Si$_{27.2}$Sc$_{9.6}$O$_{51.8}$N$_{11.4}$ glass / ML-r2SCAN meta-GGA (remark: a learned potential made the glass) / ΔE$_{f}$: -2.71 eV/atom
RbYP$_{2}$Se$_{7}$ (C2, #5) / ML-r2SCAN+rVV10 / conduction-band effective mass: 0.60 m0
In$_{0.75}$Al$_{0.125}$Ga$_{0.125}$P/In$_{0.1875}$Al$_{0.5}$Ga$_{0.3125}$As$_{0.4375}$P$_{0.5625}$ on a (001) GaAs substrate / ML-HSE06 + SOC (remark: this method failed a lab check) / conduction band offset (In$_{0.1875}$Al$_{0.5}$Ga$_{0.3125}$As$_{0.4375}$P$_{0.5625}$ relative to In$_{0.75}$Al$_{0.125}$Ga$_{0.125}$P): 0.14 eV
carbon (P6$_{3}$/mmc, #194), dilute limit of Co doping / ML-r2SCAN+rVV10 / E$_{sol}$ relative to the pure solute element: 5.32 eV
Fm$\bar{3}$m SrO (100) contacted by Fd$\bar{3}$m ScNi$_{2}$ (110) / ML-r2SCAN+rVV10 with HSE06 band edges (remark: this method failed a lab check) / electron barrier height: 0.80 eV
Rb3TlTc2Br10Cl2 (Cm) / ML-r2SCAN+rVV10 / conduction-band effective mass: 5.6 m0
Ca$_{3}$Zn$_{2}$Al$_{2}$ (P222, #16) / ML-r2SCAN meta-GGA / plasma frequency ω$_{p}$: 2.83 eV
Al$_{2}$O$_{3}$/crystalline W$_{3}$MgN$_{4}$ interface, with 7 O/nm² at the interface / ML-r2SCAN meta-GGA (remark: a learned potential made the glass) / unrelaxed work of separation: 3.54 J/m2
SrTi$_{3}$O$_{7}$ (Pmmn, #59), neutral vacant oxygen site, μ_O at the O-rich limit / ML-r2SCAN+U / ΔE$_{f}$: 5.44 eV
Fe$_{2}$NiN (R3m, #160) / ML-r2SCAN meta-GGA / plasma frequency ω$_{p}$: 3.62 eV
Pnma Ca$_{2}$Ge (100) covered by Fm$\bar{3}$m RbCl (100) / ML-r2SCAN+rVV10 with HSE06 band edges / valence band offset (RbCl relative to Ca$_{2}$Ge): -5.72 eV
NaLi$_{2}$MnO$_{4}$ (Pmn2$_{1}$, #31) / ML-HSE06 hybrid DFT / estimated energy gap: 3.63 eV